Estimated by a model fitted to DFT

estimated DFT (r2SCAN) gives V(Al)-mediated Li(Al) diffusion in zincblende AlAs (space group No. 216) (5- charge state) a migration barrier of 1.7 eV.